Compound & Space group & Theory & Mean lattice thermal conductivity with one isotope of each element at 300 K by the Boltzmann equation in r2SCAN [W/(m K)] \\
\hline
Ba3(BO3)2 & R-3c & ML-r2SCAN meta-GGA & 0.99 \\